Machine-learning estimates, not calculations

Crystal & Symmetry & Case & Theory & Remark & Result \\
\hline
monoclinic hafnium oxide & P2$_1$/c, No. 14 & (Ca$_{Hf}$ + C$_{Hf}$) complex & ML-predicted HSE06 & shallow levels aren't counted & transition level above valence band (-4/-6) 5.5 eV \\
diamond-cubic germanium & Fd-3m, No. 227 & diffusion of the W$_{Ge}$-V$_{Ge}$ complex, singly negative & estimated r²SCAN & - & migration barrier 1.49 eV \\